These calculated values have been blurred a little, so none is exact

## baddeleyite-type HfO$_{2}$, titanium dopant on a hafnium site paired with a carbon dopant on an oxygen site ($\mathrm{Ti_{Hf}}$–$\mathrm{C_{O}}$)
approximate HSE06 hybrid DFT results
transition level ε(4+/2+) measured from the VBM: 2.79 eV

## CuAu-I ordered InGaAs2 in P-4m2, Be on Ga's site next to Si on Ga's site, an ordered alloy
approximate HSE06 hybrid DFT results
remark: Be_Ga–Si_Ga(0) can rearrange into a lower defect
pair binding energy (positive means attraction) for Fermi energy at the conduction band edge: 0.49 eV

## ZnTe in F-43m, P on Te's site next to a vacancy of Zn
approximate HSE06 hybrid DFT results
remark: the host may rearrange around P_Te–v_Zn(+1); P_Te–v_Zn can rearrange into a lower defect
pair binding energy (positive means attraction) for Fermi energy at the valence band edge: 1.29 eV

## cubic BAs, arsenic-on-boron antisite paired with an arsenic-on-boron antisite ($\mathrm{As_{B}}$–$\mathrm{As_{B}}$)
approximate HSE06 hybrid DFT results
transition level ε(+/0) measured from the VBM: 1.13 eV

## wurtzite ZnO, aluminum dopant on a zinc site paired with a silver dopant on a zinc site ($\mathrm{Al_{Zn}}$–$\mathrm{Ag_{Zn}}$)
approximate HSE06 hybrid DFT results
pair binding energy (positive means attraction) for $\mathrm{Ag_{Zn}}^{0}$ + $\mathrm{Al_{Zn}}^{+}$ -> ($\mathrm{Ag_{Zn}}$-$\mathrm{Al_{Zn}}$)$^{+}$: 0.28 eV

## monoclinic HfZrO$_{4}$ in Pc, strontium dopant on a hafnium site paired with a fluorine dopant on an oxygen site ($\mathrm{Sr_{Hf}}$–$\mathrm{F_{O}}$), ordered alloy
approximate HSE06 hybrid DFT results
pair binding energy (positive means attraction) for $\mathrm{F_{O}}^{+}$ + $\mathrm{Sr_{Hf}}^{2-}$ -> ($\mathrm{F_{O}}$-$\mathrm{Sr_{Hf}}$)$^{-}$: 0.45 eV

## sinoite (Si$_{2}$N$_{2}$O), carbon dopant on a nitrogen site paired with an aluminum dopant on a silicon site ($\mathrm{C_{N}}$–$\mathrm{Al_{Si}}$)
approximate HSE06 hybrid DFT results
transition level ε(−/2−) measured from the VBM: 3.55 eV

## zincblende GaAs, magnesium dopant on a gallium site paired with an indium dopant on a gallium site ($\mathrm{Mg_{Ga}}$–$\mathrm{In_{Ga}}$)
approximate HSE06 hybrid DFT results
pair binding energy (positive means attraction) for neutral pair from neutral constituents: 0.2 eV

## 2H-AlN, scandium dopant on an aluminum site paired with a hafnium dopant on an aluminum site ($\mathrm{Sc_{Al}}$–$\mathrm{Hf_{Al}}$)
approximate HSE06 hybrid DFT results
transition level ε(0/−) measured from the VBM: 5.36 eV

## beta-Ga$_{2}$O$_{3}$ in C2/m, oxygen vacancy ($\mathrm{V_{O}}$)
approximate HSE06 hybrid DFT results
transition level ε(2+/0) measured from the VBM: 2.58 eV

## Al2O3 in R-3c, Zn migration by the vacancy mechanism, corundum, on Al's site, paired with a vacancy of Al, charge -4
approximate r2SCAN meta-GGA results
remark: The guest and the vacancy have formal charges of one sign, so they may repel, and be kept together only by the definition
energy barrier for migration along [1 2 $\bar{1}$]: 2.39 eV

## cubic C in Fd$\bar{3}$m, substitutional nitrogen paired with substitutional magnesium ($\mathrm{N_{C}}$–$\mathrm{Mg_{C}}$)
approximate HSE06 hybrid DFT results
pair binding energy (positive means attraction) for Fermi energy at the valence band edge: 1.66 eV

## rhombohedral LaAlO$_{3}$ in R$\bar{3}$c, aluminum vacancy ($\mathrm{V_{Al}}$)
approximate HSE06 hybrid DFT results
remark: the host may rearrange around v_Al(+2); the host may rearrange around v_Al(+1); a lower state of v_Al(+2) may be missing
transition level ε(2+/+) measured from the VBM: 0.71 eV

## hafnon (HfSiO$_{4}$), phosphorus dopant on a silicon site ($\mathrm{P_{Si}}$)
approximate HSE06 hybrid DFT results
transition level ε(+/−) measured down from the CBM: 1.78 eV

## diamond cubic Si in Fd-3m, Ga on Si's site next to In on Si's site
approximate HSE06 hybrid DFT results
pair binding energy (positive means attraction) for neutral pair from neutral constituents: 0.68 eV

## cubic CaF$_{2}$, interstitial hydrogen atom paired with a lanthanum dopant on a calcium site ($\mathrm{H_{i}}$–$\mathrm{La_{Ca}}$)
approximate HSE06 hybrid DFT results
remark: the host may rearrange around La_Ca–H_i(-1); the host may rearrange around La_Ca–H_i(-2)
transition level ε(−/2−) measured from the VBM: 8.92 eV

## hexagonal WS$_{2}$ in P6$_{3}$/mmc, silicon diffusing interstitially, bulk 2H, +2 charge state
approximate r2SCAN meta-GGA results
remark: r2SCAN's barrier changed by -0.11 eV from the smaller supercell to the larger, so it may not be converged in the cell's size
E$_{m}$ in the (0 0 1) plane: 1.28 eV

## TiO2 in P42/mnm, Co migration by the interstitial mechanism, rutile, charge +3
approximate r2SCAN meta-GGA results
remark: 1 of the search's elastic bands or relaxations gave no result, which could hide a lower path; The test that the top is a first-order saddle didn't settle; At the highest saddle the closed shell isn't the lowest electronic state; If the spin changes on the way, to 2 unpaired electrons, the barrier in r2SCAN could be as low as 1.09 eV; If the spin changes on the way, to 2 unpaired electrons, the barrier in HSE06 could be as low as 0.88 eV; If the spin changes on the way, to 4 unpaired electrons, the barrier in r2SCAN in the smaller cell could be as low as 1.37 eV
energy barrier for migration along [0 0 1]: 2.52 eV

## hexagonal Ru in P6$_{3}$/mmc, migration of the $\mathrm{Ta_{Ru}}$–$\mathrm{V_{Ru}}$ pair, hcp
approximate r2SCAN meta-GGA results
energy barrier for three-dimensional migration: 1.83 eV

## cubic ZnSe in F$\bar{4}$3m, hafnium diffusing interstitially, zinc-blende, +2 charge state
approximate r2SCAN meta-GGA results
energy barrier for three-dimensional migration: 0.6 eV

## alpha-GaN, magnesium dopant on a gallium site paired with a cadmium dopant on a gallium site ($\mathrm{Mg_{Ga}}$–$\mathrm{Cd_{Ga}}$)
approximate HSE06 hybrid DFT results
transition level ε(−/2−) measured from the VBM: 1.03 eV

## baddeleyite (ZrO$_{2}$), interstitial fluorine atom paired with a calcium dopant on a zirconium site ($\mathrm{F_{i}}$–$\mathrm{Ca_{Zr}}$)
approximate HSE06 hybrid DFT results
remark: Ca_Zr–F_i(-1) can rearrange into a lower defect; the host may rearrange around Ca_Zr–F_i(-1); Ca_Zr–F_i can rearrange into a lower defect; the host may rearrange around Ca_Zr(0); F_i can rearrange into a lower defect
pair binding energy (positive means attraction) for $\mathrm{Ca_{Zr}}^{0}$ + $\mathrm{F_{i}}^{-}$ -> ($\mathrm{Ca_{Zr}}$-$\mathrm{F_{i}}$)$^{-}$: 1.98 eV

## 4H-SiC in P6$_{3}$mc, vanadium dopant on a silicon site paired with a carbon-on-silicon antisite
approximate HSE06 hybrid DFT results
transition level ε(0/−) measured from the VBM: 2.29 eV

## zinc-blende ZnS in F-43m, Cl on S's site next to interstitial H
approximate HSE06 hybrid DFT results
remark: Cl_S–H_i(+2) is lower with its parts further apart
pair binding energy (positive means attraction) for $\mathrm{Cl_{S}}^{+}$ + $\mathrm{H_{i}}^{+}$ -> ($\mathrm{Cl_{S}}$-$\mathrm{H_{i}}$)$^{2+}$: -1.02 eV

## zinc-blende SiGe in F-43m, As on Si's site next to Ga on Si's site, an ordered alloy
approximate HSE06 hybrid DFT results
remark: As_Si–Ga_Si(0) can rearrange into a lower defect
pair binding energy (positive means attraction) for neutral pair from neutral constituents: 1.62 eV

## bixbyite Y$_{2}$O$_{3}$, zirconium dopant on an yttrium site paired with a germanium dopant on an yttrium site ($\mathrm{Zr_{Y}}$–$\mathrm{Ge_{Y}}$)
approximate HSE06 hybrid DFT results
pair binding energy (positive means attraction) for Fermi energy at mid-gap: 0.05 eV

## zircon-type ZrSiO$_{4}$, phosphorus dopant on a silicon site paired with a nitrogen dopant on an oxygen site ($\mathrm{P_{Si}}$–$\mathrm{N_{O}}$)
approximate HSE06 hybrid DFT results
pair binding energy (positive means attraction) for $\mathrm{N_{O}}^{-}$ + $\mathrm{P_{Si}}^{-}$ -> ($\mathrm{N_{O}}$-$\mathrm{P_{Si}}$)$^{2-}$: -0.14 eV

## cubic AlAs in F$\bar{4}$3m, migration of the $\mathrm{P_{As}}$–$\mathrm{V_{As}}$ pair, zinc-blende, -1 charge state
approximate r2SCAN meta-GGA results
energy barrier for three-dimensional migration: 3 eV

## InGaZnO4 in P2/m, Sn on In's site next to interstitial O, an ordered alloy
approximate HSE06 hybrid DFT results
remark: Sn_In–O_i(-1) is lower with its parts further apart
transition level ε(+/−) measured from the VBM: 2.64 eV

## zinc-blende InP in F-43m, vacancy of In next to a vacancy of P
approximate HSE06 hybrid DFT results
transition level ε(0/2−) measured from the VBM: 0.73 eV

## A-La$_{2}$O$_{3}$, oxygen vacancy paired with a hafnium dopant on a lanthanum site ($\mathrm{V_{O}}$–$\mathrm{Hf_{La}}$)
approximate HSE06 hybrid DFT results
pair binding energy (positive means attraction) for Fermi level at the host's own trapped hole's level: 0.74 eV

## alpha-quartz SiO2 in P3221, B on Si's site next to Mg on Si's site
approximate HSE06 hybrid DFT results
transition level ε(0/−) measured down from the CBM: 4.69 eV